compound; symmetry; case; theory; H adsorption energy (RPBE) [eV]
Ni-Cu-Sn-Bi compound NiCu5SnBi; Pm, #6; (011) slab; ML-RPBE; -0.3